Estimated by a model fitted to DFT

{"compound": "2H-aluminum nitride", "system": "Li–N defect pair (Li_Al–N_i)", "method": "ML-estimated HSE06", "pair binding energy for Li_Al′ + N_i• → (Li_Al–N_i)× (> 0 is attractive) [eV]": 2.55}
{"compound": "β-silicon nitride", "system": "Fe–Fe defect pair (Fe_Si–Fe_Si)", "method": "surrogate HSE06", "remark": "shallow levels aren't counted", "triple acceptor level (−2/−3) above Ev [eV]": 4.59}
{"compound": "monoclinic HfO2", "space_group": "P21/c", "system": "Na on Hf's site next to interstitial vanadium (V, which isn't a vacancy)", "method": "ML-predicted HSE06", "remark": "shallow levels aren't counted", "double acceptor level (−1/−2) above Ev [eV]": 4.09}
{"compound": "hexagonal lanthanum oxide", "space_group": "P-3m1", "system": "B–In defect pair (B_La–In_La)", "method": "ML-predicted HSE06", "pair binding energy for B_La× + In_La× → (B_La–In_La)× (> 0 is attractive) [eV]": 0.38}
{"compound": "alpha-quartz germanium dioxide", "system": "Ga–Mg defect pair (Ga_Ge–Mg_Ge)", "method": "estimated HSE06", "pair binding energy for neutral pair from neutral constituents (> 0 is attractive) [eV]": 1.49}
{"compound": "diamond-cubic germanium", "space_group": "Fd-3m", "system": "F interstitial migration, singly positive", "method": "surrogate HSE06", "migration barrier [eV]": 1.52}
{"compound": "disilicon dinitride oxide", "space_group": "Cmc21", "system": "Al–Ga defect pair (Al_Si–Ga_Si)", "method": "ML-estimated HSE06", "pair binding energy for EF = Ev + Eg/2 (> 0 is attractive) [eV]": -0.84}
{"compound": "monoclinic ZrO2", "space_group": "P21/c", "system": "W on Zr's site next to interstitial F", "method": "estimated HSE06", "remark": "shallow levels aren't counted", "double donor level (+2/+1) above Ev [eV]": 0.66}
{"compound": "zircon (ZrSiO4)", "system": "Ag–La defect pair (Ag_Si–La_Si)", "method": "ML-predicted HSE06", "remark": "shallow levels aren't counted", "donor level (+1/0) above Ev [eV]": 0.98}
{"compound": "B4 zinc oxide", "system": "Cl–Zr defect pair (Cl_O–Zr_Zn)", "method": "ML-HSE06", "pair binding energy for Cl_O• + Zr_Zn•• → (Cl_O–Zr_Zn)••• (> 0 is attractive) [eV]": -1.27}
{"compound": "TaC", "space_group": "Fm-3m", "system": "Cl migration by the vacancy mechanism, rock-salt, on C's site, paired with a vacancy of C", "method": "ML-r²SCAN", "migration barrier [eV]": 3.36}
{"compound": "corundum (alumina)", "system": "Ga–Li defect pair (Ga_Al–Li_Al)", "method": "surrogate HSE06", "pair binding energy for Ga_Al× + Li_Al• → (Ga_Al–Li_Al)• (> 0 is attractive) [eV]": 0.05}